ML-r2SCAN+U predicts that BaSrYWO₆ (P2, monoclinic) has a mean electron effective mass of 1.1 electron masses.